Approximate values from a learned model for materials that may not exist (not calculations):

Ba(110) on wurtzite-type BeO(11$\bar{2}$0) | ML-r2SCAN+rVV10 with HSE06 band edges | electron injection barrier: 3.44 eV
Co1 La1 Si1 (#62) | ML-r2SCAN, quasi-harmonic to first order | r²SCAN orientation-averaged coefficient of linear thermal expansion at 300 K: 11.7 10⁻⁶/K